# Predictions of a model fitted to DFT for known or invented materials

ML-r2SCAN with HSE06 band edges predicts that an ErPt3/AlSb(001) stack (remark: this method failed a lab check; 4f levels left out) has a hole barrier of 0.56 eV. ML-r2SCAN+rVV10 gives CsRbTlSb (space group Imm2) a distance to the next valence band of 0.603 eV.